Surrogate-model predictions

## Fm-3m CeO2(111) on I4/mmm Ca4Sb2O(001)
ML-r2SCAN+rVV10 results
work of separation: 0.9 J/m²

## HfPdSn (110) [F-43m] on top of Bi2Sn2O7 (110) [Fd-3m]
ML-r2SCAN+rVV10 results
work of separation: 1.7 J/m²

## Ti2Se (100) [Pnnm] on top of SiO2 (10-10) [P3221]
ML-r2SCAN+rVV10 results
remark: this method failed a lab check: work of separation
work of separation: 2.7 J/m²

## Ir (111) [Fm-3m] on top of HfC (100) [Fm-3m]
ML-r2SCAN+rVV10 results
work of separation: 3.6 J/m²

## SrNbO3 (010) [Pnma] on top of BaAgP (10-10) [P63/mmc]
ML-r2SCAN+rVV10 results
remark: this method failed a lab check: work of separation
work of separation: 0.7 J/m²

## FeNi (101) [P4/mmm] on top of LiC (101) [Immm]
ML-r2SCAN+rVV10 results
remark: this method failed a lab check: work of separation
work of separation: 1.9 J/m²

## NiB (010) [Cmcm] on top of GeTe (100) [Fm-3m]
ML-r2SCAN+rVV10 results
remark: this method failed a lab check: work of separation
work of separation: 1.5 J/m²

## FePt (001) [P4/mmm] on top of BaO2 (001) [I4/mmm]
ML-r2SCAN+rVV10 results
remark: this method failed a lab check: work of separation
work of separation: 3.3 J/m²

## Hf5Te4 (110) [I4/m] on top of V8N (110) [P42/mnm]
ML-r2SCAN+rVV10 results
work of separation: 2.3 J/m²

## Pm-3m Ti3AlC(100) on R-3m PtCoO2(0001)
ML-r2SCAN+rVV10 results
work of separation: 6.4 J/m²

## I4/mcm Mo2B(001) on I4/mmm NbGa3(001)
ML-r2SCAN+rVV10 results
work of separation: 5 J/m²

## I41/amd Sn(100) on I-42d CuBSe2(110)
ML-r2SCAN+rVV10 results
remark: this method failed a lab check: work of separation
work of separation: 0.5 J/m²

## ZnAl2O4 (001) covered by Ce (001)
ML-r2SCAN+rVV10 results
remark: this method failed a lab check: a work of adhesion's change between two substrates
work of separation: 1.8 J/m²

## PdAs2 (100) [Pa-3] on top of LaCuOSe (102) [P4/nmm]
ML-r2SCAN+rVV10 results
remark: this method failed a lab check: work of separation
work of separation: 0.8 J/m²

## ZrNi3 (0001) [P63/mmc] on top of BeO (10-10) [P63mc]
ML-r2SCAN+rVV10 results
remark: this method failed a lab check: work of separation
work of separation: 1.9 J/m²

## P4/mmm CoPt(100) on P-421c Pd4S(110)
ML-r2SCAN+rVV10 results
work of separation: 4 J/m²

## YbPd (111) [Pm-3m] on top of LaCuOS (102) [P4/nmm]
ML-r2SCAN+rVV10 results
remark: this method failed a lab check: work of separation
work of separation: 1.4 J/m²

## P4/mmm MnIr(101) on P4/mmm CoPt(101)
ML-r2SCAN+rVV10 results
work of separation: 4.6 J/m²

## PdSi (111) covered by Fe (110)
ML-r2SCAN+rVV10 results
remark: this method has passed no lab check, and failed one on pairs that react
work of separation: 3.7 J/m²

## NiSi (001) [Pnma] on top of ScPt3 (110) [Pm-3m]
ML-r2SCAN+rVV10 results
work of separation: 4.3 J/m²

## Ti2O (0001) [P-3m1] on top of PbS (100) [Fm-3m]
ML-r2SCAN+rVV10 results
remark: this method failed a lab check: work of separation
work of separation: 3.2 J/m²

## Pm-3m PrHg(100) on P63/mcm Zr5Al3C(10-10)
ML-r2SCAN+rVV10 results
work of separation: 2.4 J/m²

## Zr (10-10) [P63/mmc] on top of Zr3AlN (010) [Cmcm]
ML-r2SCAN+rVV10 results
work of separation: 3.6 J/m²

## ScS (100) [Fm-3m] on top of KNbO3 (100) [Amm2]
ML-r2SCAN+rVV10 results
remark: this method failed a lab check: work of separation
work of separation: 0.3 J/m²

## I4/mmm In(110) on Pm-3m PdCu3(110)
ML-r2SCAN+rVV10 results
work of separation: 2.7 J/m²

## Ag3Sn (001) [Pmmn] on top of LaNbO4 (010) [C2/c]
ML-r2SCAN+rVV10 results
remark: this method failed a lab check: work of separation
work of separation: 0.5 J/m²

## Pnma GeS(100) on F-43m InAs(110)
ML-r2SCAN+rVV10 results
work of separation: 0.3 J/m²

## HfGeO4 (001) [I41/a] on top of LiBr (100) [Fm-3m]
ML-r2SCAN+rVV10 results
work of separation: 0.4 J/m²

## Pm-3m PrB6(111) on P-6m2 TaN(10-10)
ML-r2SCAN+rVV10 results
work of separation: 1.5 J/m²

## P6/mmm NbB2(11-20) on Cmc21 Zn2PN3(100)
ML-r2SCAN+rVV10 results
remark: this method failed a lab check: work of separation
work of separation: 1.6 J/m²

## MnIr (110) [P4/mmm] on top of RbLaSe2 (0001) [R-3m]
ML-r2SCAN+rVV10 results
remark: this method failed a lab check: work of separation
work of separation: 0.4 J/m²

## ErAs (100) [Fm-3m] on top of SrS2 (001) [I4/mcm]
ML-r2SCAN+rVV10 results
remark: this method failed a lab check: work of separation
work of separation: 0.8 J/m²